Formula  Symmetry  Method  G-modulus [GPa]
MoGaTi3  Cmcm, #63  ML-GGA-PBEsol  58
HfAl2Sr2O7  P-421m, #113  ML-r²SCAN  49
Ni2Sc2Zr9Se6  P-6m2, #187  ML-r²SCAN  62
LiLaCa2F8  Pna21, #33  ML-r²SCAN  33